Compound  Space group  Functional  Ideal PCE at 0.5 μm absorber thickness (direct transitions only) [%]
OsNiO₃  Pna2₁, no. 33  ML-r2SCAN+U shifted to the HSE06 gap  25.3
ordered Ba₀.₅Ca₀.₅ZrN₂  Cmcm, no. 63  ML-r2SCAN shifted to the HSE06 gap  19.6
Lu₂Sr₃O₅S  P2₁, no. 4  ML-r2SCAN shifted to the HSE06 gap  0.0
AuTlI₂F₂  C2/c, no. 15  ML-r2SCAN+rVV10 shifted to the HSE06 gap  21.6
Ca2BeCoO2Te2  P3m1  ML-r2SCAN+rVV10 shifted to the HSE06 gap  12.0
Li2SrNb2O7  I4/mmm  ML-r2SCAN shifted to the HSE06 gap  0.0
MgGa2GeO6  C2/c  ML-r2SCAN shifted to the HSE06 gap  0.0
Rb₃Li₂Si₃AgSe₉  C2/c, no. 15  ML-r2SCAN+rVV10 shifted to the HSE06 gap  1.7